Surrogate-model predictions for materials that may not exist.

Calculations on a-As₄₃Se₃₇Te₂₀ with ML-r2SCAN+rVV10 (remark: a learned potential made the glass) yield a density of 4.78 g/cm³.
With ML-r2SCAN+rVV10, we obtain for a-HfO₂-Y₂O₃-SiO₂-La₂O₃ (22.5 mol% SiO₂, 13.6 mol% Y₂O₃ and 4.7 mol% La₂O₃, balance HfO₂) (remark: a learned potential made the glass) a density of 6.95 g/cm³.
With ML-r2SCAN+rVV10, we obtain for amorphous Zn60As30Sn10 oxide (remark: a learned potential made the glass) a density of 5.31 g/cm³.
Calculations on a-La₂O₃-Al₂O₃-BaO (33.9 mol% Al₂O₃ and 26.1 mol% BaO, balance La₂O₃) with ML-r2SCAN+rVV10 (remark: a learned potential made the glass) yield a density of 5.11 g/cm³.